{"formula": "cubic cesium hexachloroplumbate(IV) (111)/orthorhombic calcium orthostannate (010) junction", "xc": "ML-r²SCAN+rVV10", "remark": "this method failed a lab check", "work of separation per unit area [J m⁻²]": 0.66}
{"formula": "(301) Fr1 Ge1 H3 surface", "sg": "P21/m", "xc": "ML-r²SCAN+rVV10", "ionization energy [eV]": 4.18}